Learned estimates of DFT results (not calculations).

ML-r²SCAN run on SrBaPd (P21/c) finished: interband ε2 (2 eV) = 8.0
ML-r²SCAN run on ScMnAgGeAu (P3m1) finished: least unscreened plasma energy over polarisations = 2.47 eV